A fitted model's guesses for materials that may not exist (not calculations).

Q: What does ML-DFT-r2SCAN give for rhombohedral PtPdInLiNa (space group R3m)?
A: The bulk modulus is 65 GPa.

Task: estimate the ML-r²SCAN+rVV10 result for orthorhombic IrAlO3 (space group Pnma).
Answer: bulk modulus 275 GPa